Machine-learning estimates, not calculations

When sodium incorporated on the aluminum sublattice next to phosphorus incorporated on the oxygen sublattice in theta-Al2O3 in C2/m is calculated with estimated HSE (remark: shallow levels aren't counted), the ε(−1/−2) − Ev is 3.85 eV. We ran ML-estimated HSE on silver incorporated on the tungsten sublattice next to a nickel interstitial in 2H-WSe2 (remark: shallow levels aren't counted) and found that its ε(−1/−2) − Ev is 0.98 eV. When oxygen incorporated on the nitrogen sublattice next to zinc incorporated on the silicon sublattice in β-Si3N4 in P6_3/m is calculated with ML-HSE (remark: shallow levels aren't counted), the ε(0/−1) − Ev is 0.66 eV. When phosphorus incorporated on the arsenic sublattice next to a vanadium interstitial in cubic GaAs is calculated with ML-predicted HSE (remark: shallow levels aren't counted), the ε(+2/+1) − Ev is 0.35 eV. We ran surrogate HSE on carbon incorporated on the lanthanum sublattice next to lutetium incorporated on the lanthanum sublattice in hexagonal La2O3 in P-3m1 (remark: shallow levels aren't counted) and found that its ε(−3/−5) − Ev is 4.38 eV. When silver incorporated on the indium sublattice next to an iron interstitial in ZB InP is calculated with ML-estimated HSE (remark: shallow levels aren't counted), the ε(0/−1) − Ev is 0.89 eV. When strontium incorporated on the hafnium sublattice next to tungsten incorporated on the hafnium sublattice in o-HfO2 in Pca2_1 is calculated with ML-HSE (remark: shallow levels aren't counted), the ε(−2/−3) − Ev is 5.12 eV. When aluminum incorporated on the zinc sublattice next to a copper interstitial in zincblende ZnS in F-43m is calculated with surrogate HSE (remark: shallow levels aren't counted), the ε(+2/0) − Ev is 2.32 eV. We ran ML-estimated HSE on interstitial Cu next to interstitial K in diamond cubic Si in Fd-3m (remark: shallow levels aren't counted) and found that its ε(+1/0) − Ev is 1 eV. We ran surrogate HSE on chlorine incorporated on the silicon sublattice next to fluorine incorporated on the carbon sublattice in 4H-SiC in P6_3mc (remark: shallow levels aren't counted) and found that its ε(0/−1) − Ev is 2.63 eV. When tantalum incorporated on the tin sublattice next to a vanadium interstitial in α-SnO is calculated with ML-predicted HSE (remark: shallow levels aren't counted), the ε(+4/+3) − Ev is 0.15 eV. When lithium incorporated on the indium sublattice next to magnesium incorporated on the indium sublattice in CuAu-I ordered InGaAs2 in P-4m2 (ordered alloy phase) is calculated with surrogate HSE (remark: shallow levels aren't counted), the ε(−1/−2) − Ev is 0.29 eV.